Calculated results with some random noise added

compound & space group & case & method & remark & result \\
\hline
zinc-blende AlAs & - & +1 state of Li(i) & approximate r2SCAN & - & migration enthalpy (in all three dimensions) 1.09 eV \\
4H-SiC & - & Sn_Si-V_Si pair with charge -2, unpaired electrons: 2 & approximate r2SCAN & - & migration barrier (within the (0 0 1) plane) 3.44 eV \\
GaP & F-43m & Br migration by the interstitial mechanism, zinc-blende, charge -1 & approximate r2SCAN & The lowest form's or the saddle's largest moves, in the smaller cell and then in HSE06, add up to over 0.8 Å, so HSE06's value is less sure & migration enthalpy (in all three dimensions) 1.14 eV \\
Si2N2O & - & -2 state of S on interstitial sites, orthorhombic & approximate r2SCAN & - & kinetic barrier to long-range diffusion (along [0 0 1]) 1.35 eV \\
YOF & - & diffusing Hf interstitials [+4], rhombohedral & approximate r2SCAN & r2SCAN's barrier changed by +0.34 eV from the smaller supercell to the larger, so it may not be converged in the cell's size; In r2SCAN the search met a form with two or more host atoms on other elements' sites, 3.1 eV under the path's top; The lowest form's or the saddle's largest moves, in the smaller cell and then in HSE06, add up to over 0.8 Å, so HSE06's value is less sure & migration barrier (within the (0 0 1) plane) 3.61 eV \\
hexagonal La2O3 & - & S on O moving with a neighbouring V_O in the +2 charge state & approximate r2SCAN & - & long-range migration barrier (within the (0 0 1) plane) 1.23 eV \\
GaAs & - & Cu(i) [+1], zinc-blende & approximate HSE06 & - & energy barrier for diffusion (excluding formation) (in all three dimensions) 0.27 eV \\
garnet Y3Al5O12 & - & Br_int in the -1 charge state & approximate HSE06 & In r2SCAN a form with the displaced host atom further from the guest, or the host further rearranged, lies up to 0.9 eV below the lowest compact form & migration barrier (in all three dimensions) 1.13 eV \\
θ-Al2O3 & - & In_Al with a neighbouring V_Al, q = -3 & approximate HSE06 & - & migration barrier (along [0 1 0]) 2.8 eV \\
β-Ga2O3 & - & K_int(+1) & approximate r2SCAN & - & long-range migration barrier (along [0 1 0]) 1.02 eV \\
Cu & - & Ni_Cu–V_Cu pair, fcc & approximate r2SCAN & - & migration barrier (in all three dimensions) 1.13 eV \\
bixbyite Sc2O3 & - & B in interstitial configuration carrying total charge +3 & approximate r2SCAN & - & activation energy for migration (in all three dimensions) 2.09 eV \\
C & Fd-3m & As atom at an interstitial site [-1], diamond-cubic & approximate r2SCAN & The program warned of excitonic_instability at the lowest form or on the highest hop, so an electronic state may not be the lowest; At the highest saddle the closed shell isn't the lowest electronic state; If the spin changes on the way, to 2 unpaired electrons, the barrier in r2SCAN could be as low as 7.31 eV; If the spin changes on the way, to 2 unpaired electrons, the barrier in HSE06 could be as low as 7.57 eV & migration barrier (in all three dimensions) 7.98 eV \\
CaF2 & Fm-3m & N atom at an interstitial site with charge -1, fluorite-type, unpaired electrons: 2 & approximate r2SCAN & - & migration barrier (in all three dimensions) 0.52 eV \\
GeO2 & P42/mnm & F migration by the interstitial mechanism, rutile, charge -1 & approximate r2SCAN & - & migration barrier (along [0 0 1]) 0.18 eV \\
bulk 2H-MoS2 & - & mobile interstitial Cl in the +1 charge state & approximate r2SCAN & - & kinetic barrier to long-range diffusion (within the (0 0 1) plane) 0.09 eV \\
zinc-blende GaSb & - & Pt interstitial [0] & approximate r2SCAN & - & activation energy for migration (in all three dimensions) 0.7 eV \\
wurtzite BeO & - & interstitial H atom with charge +1 & approximate r2SCAN & - & diffusion barrier (within the (0 0 1) plane) 0.69 eV \\
TiO2 & I41/amd & interstitially diffusing Be in the +2 charge state, anatase & approximate HSE06 & - & migration barrier (in all three dimensions) 1.25 eV \\
Mo & - & Si_Mo with a neighbouring V_Mo, bcc & approximate r2SCAN & - & rate-limiting migration barrier (in all three dimensions) 1.14 eV \\
Y2O3 & Ia-3 & interstitial Si atoms carrying total charge +4, bixbyite & approximate r2SCAN & - & migration barrier (in all three dimensions) 3.15 eV \\
HfO2 & Pca21 & interstitially diffusing C, q = -2, polar orthorhombic & approximate r2SCAN & - & hopping barrier for long-range diffusion (along [0 0 1]) 1.21 eV \\
C54 TiSi2 & - & diffusing O interstitials & approximate r2SCAN & - & migration barrier (along [1 0 0]) 0.48 eV \\
InGaZnO4 & - & Ag interstitial in the +2 charge state, ordered crystalline, unpaired electrons: 1 & approximate r2SCAN & In r2SCAN a form with the displaced host atom further from the guest, or the host further rearranged, lies up to 0.2 eV below the lowest compact form & migration barrier (along [0 1 0]) 0.66 eV \\